* monoclinic ordered Zr₀.₇₅Ti₀.₂₅Si [C2/m], (113̄) surface plane: ML-DFT-r2SCAN E_ad of O using r²SCAN -1.69 eV
* amorphous germanium-sulfur (13 at.% Ge and 87 at.% S): an ML model of a learned potential ρ_mass 2.15 g cm⁻³
* amorphous silicon-arsenic-selenium (21 at.% Si, 23 at.% As and 56 at.% Se): ML-r²SCAN+D3 (remark: a learned potential made the glass) form. energy -0.23 eV atom⁻¹
* CuBe4N3 [R-3m], Cu and Be on each other's sites, charge: 0: ML-r²SCAN+rVV10 energy required to interchange two atoms on nearby lattice sites 1.36 eV
* tetragonal La₃RuC₅ [I4/mcm], (101) surface plane: ML-r²SCAN+rVV10 workfunction 2.61 eV
* Ta₃Ag electrode on a-Al₂O₃, interfacial oxygen 4.5 nm⁻²: ML-DFT-r2SCAN (remark: a learned potential made the glass; this method failed a lab check) effective work function (EWF) 4.17 eV
* monoclinic C₃H₃IP₂ [P2₁/c]: ML-r²SCAN+rVV10 electron band mass 2.53 m_e
* tetragonal Y₂Ga [I4/mmm], (110) surface plane: ML-RPBE C adsorption energy (RPBE) 1.39 eV
* monoclinic Nd₅TaCoO₁₂ [C2/m]: ML-DFT-HSE06 (remark: 4f levels left out) estimated VBM–CBM gap 2.56 eV
* AlN(0001) with an α-FeSi₂ overlayer: ML-DFT-r2SCAN energy per unit interface area 1.77 J m-2
* monoclinic PtOF₂ [Cc], (110) surface plane: ML-r²SCAN+rVV10 surface energy σ 0.87 J m-2
* triclinic Y₃Fe₄Al₂ [P1̄]: ML-DFT-r2SCAN estimated VBM–CBM gap 0.00 eV
* amorphous Sc₁₁Si₁₀.₆Al₉.₁Y₇.₂O₆₂.₁: ML-DFT-HSE06 (remark: a learned potential made the glass) estimated band gap including tail states 5.53 eV
* orthorhombic Tm₂TeSeO₉ [Pmn2₁]: ML-DFT-r2SCAN hole effective mass 6.6 m_e
* amorphous La₁₇.₈Si₈.₇Zr₆.₉Ti₂.₉O₆₃.₇: ML-r²SCAN with HSE06's shift (remark: a learned potential made the glass; this method failed a lab check) estimated optical band gap (Tauc) 4.90 eV
* Nb(110) contact on ScN(100): ML-r²SCAN+rVV10 with HSE06 band edges (remark: this method failed a lab check) electron Schottky barrier -0.07 eV